| formula | theory | remark | reversible work per unit area to separate the interface into two free surfaces [J/m^2] |
|---|---|---|---|
| Rh (111) deposited on MgCO3 (10−14) | ML-r²SCAN+rVV10 | this method failed a lab check | 0.66 |
| Ir (001) deposited on Hf-ended HfB2 (0001) | ML-r²SCAN+rVV10 | this method failed a lab check | 6.57 |
| CuZn(110) on NiSi(111) (MnP structure) | ML-r²SCAN+rVV10 | this method failed a lab check | 2.80 |
| Na (110) deposited on LiTaO3 (10−10) | ML-r²SCAN+rVV10 | this method failed a lab check | 0.72 |